Estimates for ideal, clean interfaces

At the ML-predicted r2SCAN+rVV10 level, a hexagonal Ti2AlC(0001)/cubic ZnS(110) stack (remark: this method failed a lab check: work of separation) shows a work of separation W_sep of 3 J m⁻².

According to ML-predicted r2SCAN+rVV10, a L12 NbIr3(110)/cubic Na2Se(110) stack (remark: this method failed a lab check: work of separation) has a work of separation W_sep of 1.6 J m⁻².

At the ML-predicted r2SCAN+rVV10 level, Fm-3m Rh(111) on P21/m Ir4Si5(100) shows a work of separation W_sep of 3.8 J m⁻².

At the ML-predicted r2SCAN+rVV10 level, a tetragonal FePd(001)/tetragonal Nb3Si2(111) stack shows a work of separation W_sep of 4.6 J m⁻².

According to ML-predicted r2SCAN+rVV10, P63/mmc RhTe(10-10) on Fm-3m NaBr(110) (remark: this method failed a lab check: work of separation) has a work of separation W_sep of 0.4 J m⁻².

According to ML-predicted r2SCAN+rVV10, the Re(0001)/Ti-terminated CaTiO3(010) interface (remark: this method failed a lab check: a work of adhesion's change between two substrates) has a work of separation W_sep of 1.7 J m⁻².

According to ML-predicted r2SCAN+rVV10, the Fe(110)/MoSi2(101) interface (remark: this method has passed no lab check, and failed one on pairs that react) has a work of separation W_sep of 4.1 J m⁻².

According to ML-predicted r2SCAN+rVV10, a tetragonal Nb5Ge3(211)/fcc Cu(110) stack has a work of separation W_sep of 3.4 J m⁻².

According to ML-predicted r2SCAN+rVV10, a β-W(110)/half-Heusler NdPdBi(110) stack (remark: this method failed a lab check: work of separation) has a work of separation W_sep of 3.2 J m⁻².

According to ML-predicted r2SCAN+rVV10, Fd-3m HfW2(100) on R-3 SbI3(0001) (remark: this method failed a lab check: work of separation) has a work of separation W_sep of 1.8 J m⁻².

At the ML-predicted r2SCAN+rVV10 level, a monoclinic MoO2(10-1)/hexagonal MoN(11-20) stack shows a work of separation W_sep of 2.8 J m⁻².

According to ML-predicted r2SCAN+rVV10, a cubic Ca(100)/orthorhombic Bi2TeO5(100) stack (remark: this method failed a lab check: work of separation) has a work of separation W_sep of 1.6 J m⁻².

At the ML-predicted r2SCAN+rVV10 level, a cubic MnSe(100)/tetragonal InGaSb2(100) [zincblende (110)] stack shows a work of separation W_sep of 0.5 J m⁻².

At the ML-predicted r2SCAN+rVV10 level, an orthorhombic NiGe(101)/cubic YIr2(110) stack shows a work of separation W_sep of 3.8 J m⁻².

At the ML-predicted r2SCAN+rVV10 level, a rhombohedral MgTiO3(0001)/trigonal GaPO4(0001) stack shows a work of separation W_sep of 3 J m⁻².

According to ML-predicted r2SCAN+rVV10, a fcc Cu(111)/cubic LaPt2(100) stack has a work of separation W_sep of 2.8 J m⁻².

At the ML-predicted r2SCAN+rVV10 level, I41/amd Sn(101) on P4/mmm TiAl(101) shows a work of separation W_sep of 2.2 J m⁻².

At the ML-predicted r2SCAN+rVV10 level, a β-Mo2N(100)/tetragonal CoSn2(110) stack shows a work of separation W_sep of 2.4 J m⁻².

According to ML-predicted r2SCAN+rVV10, a B2 TbMg(100)/tetragonal CoSn2(100) stack has a work of separation W_sep of 2.6 J m⁻².

According to ML-predicted r2SCAN+rVV10, P6222 TaGe2(0001) on I4/mcm TiSb2(110) has a work of separation W_sep of 2.2 J m⁻².

According to ML-predicted r2SCAN+rVV10, the Al3Sc(111)/RuSi(110) interface (remark: this method has passed no lab check, and failed one on pairs that react) has a work of separation W_sep of 3 J m⁻².

At the ML-predicted r2SCAN+rVV10 level, Pnma PtSi(100) on I41/amd CaCrO4(110) (remark: this method failed a lab check: work of separation) shows a work of separation W_sep of 1.2 J m⁻².

According to ML-predicted r2SCAN+rVV10, an orthorhombic Ru2Si(010)/TaN(11-20) (P-62m) stack has a work of separation W_sep of 3 J m⁻².

According to ML-predicted r2SCAN+rVV10, a rhombohedral MoB2(10-11)/hexagonal Tc(10-10) stack has a work of separation W_sep of 5.1 J m⁻².

At the ML-predicted r2SCAN+rVV10 level, an orthorhombic LiB3O5(100)/spinel ZnAl2S4(110) stack shows a work of separation W_sep of 1.2 J m⁻².

At the ML-predicted r2SCAN+rVV10 level, P-6m2 WN(10-12) on Cmcm CaAg(001) shows a work of separation W_sep of 2.4 J m⁻².

At the ML-predicted r2SCAN+rVV10 level, a tetragonal Pd4S(100)/rhombohedral CdCl2(0001) stack (remark: this method failed a lab check: work of separation) shows a work of separation W_sep of 0.5 J m⁻².

At the ML-predicted r2SCAN+rVV10 level, a bcc W(110)/cubic BeS(110) stack (remark: this method failed a lab check: work of separation) shows a work of separation W_sep of 1.8 J m⁻².

According to ML-predicted r2SCAN+rVV10, a hexagonal Hf3Al3C5(0001)/chalcopyrite MgGeAs2(100) stack (remark: this method failed a lab check: work of separation) has a work of separation W_sep of 2.1 J m⁻².

According to ML-predicted r2SCAN+rVV10, a cubic TaC(100)/monoclinic TaTe2(20-1) stack has a work of separation W_sep of 1 J m⁻².

At the ML-predicted r2SCAN+rVV10 level, a Heusler Co2FeSi(111)/rhombohedral Bi2Se3(0001) stack (remark: this method failed a lab check: work of separation) shows a work of separation W_sep of 1.5 J m⁻².

At the ML-predicted r2SCAN+rVV10 level, P4/mmm TiAl(001) on Pnma HfSi(001) shows a work of separation W_sep of 3.5 J m⁻².